These calculated values have been blurred a little, so none is exact

Crystal & Symmetry & System & Theory & Remark & Result \\
\hline
corundum (Al$_2$O$_3$) & - & complex of a Zr-for-Al substitution and a C-for-O substitution ($\mathrm{Zr_{Al}}$–$\mathrm{C_{O}}$) & approximate HSE06 & C_O–Zr_Al(+5) may not be converged; C_O–Zr_Al(+4) may not be converged; the host may rearrange around C_O–Zr_Al(+4); the host may rearrange around C_O–Zr_Al(+5) & transition level above valence band (+5/+4) 0.56 eV \\
HfO2 & Pca21 & N on O's site next to N on O's site & approximate HSE06 & N_O–N_O(+4) may not be converged & transition level above valence band (+4/+3) 1.49 eV \\